# A fitted model's guesses (not calculations)

tetragonal Cs<sub>2</sub>OsO<sub>2</sub>F<sub>4</sub> (I4/mmm) by ML-r2SCAN shifted to the HSE06 gap => n (E ∥ c, λ = 589 nm) 1.73
orthorhombic BaP<sub>10</sub>O<sub>15</sub> (Cmce) by ML-r2SCAN+U shifted to the HSE06 gap => n (E ∥ c, λ = 589 nm) 1.81